{"compound": "KAlPH", "space_group": "P6_3mc, #186", "method": "ML-r²SCAN shifted to the HSE06 gap", "c-axis refractive index at 589 nm": 2.16}